formula & symmetry & functional & result \\
\hline
F3 H3 Mg1 O1 & Pnma & ML-r2SCAN+rVV10 shifted to the HSE06 gap & refractive index at 589 nm for light polarized along c 1.4 \\
Ta$_4$MnP (tantalum manganese phosphide) & P4/mcc & ML-DFT-r2SCAN & modulus of the electron spin polarization P(E$_F$) 0 % \\